None of the values below was calculated or measured; each is a machine-learned estimate of what the named method would yield. Some random noise has been added.

For the defect-pair binding energy (all species neutral, positive for attraction) of the S_O substitutional defect in the first coordination shell of Y occupying one Sc site in bixbyite Sc2O3, estimated HSE06 yields about 0.4 eV.
The entry for a single C vacancy adjacent to an interstitial Au atom in SiC (P63mc) records the estimated HSE06 defect binding energy (pair and separate parts all uncharged, positive means bound) as about 7.0 eV.
At the estimated HSE06 level, the neutral-pair binding energy for the Cl_O substitutional defect and substitutional Bi on the O site in adjacent positions in the TiO2 (I41/amd) lattice is 2.33 eV.
The pair stabilization energy (energy saved by combining two neutral defects into a neutral complex) obtained with estimated HSE06 for La2O3 containing interstitial Cl and the Hf_i defect as nearest neighbours is 4.22 eV.
